Estimates, from a fitted model

For each compound: ML-estimated band gap [electronvolts]; ML-estimated room-temperature thermal conductivity [W/(m K)]; ML-estimated atomic volume [Å³]
Li15SnBi3PtSe16: 1.26, 0.68, 21.5
Cs0.58Li0.42F: 9.90, 0.81, 19.09
K2Pb(NaO2)2: 2.42, 1.77, 17.61
Fe2S3: 0.82, 5.1, 15.86
Lu0.45Er0.55VO4: 3.65, 6.4, 13.05
Y0.85Dy0.15F3: 10.00, 3.20, 12.62
SrNd2Si3O10: 6.46, 1.32, 13.19
Fe0.5LuMn0.5O3: 1.25, 3.48, 11.47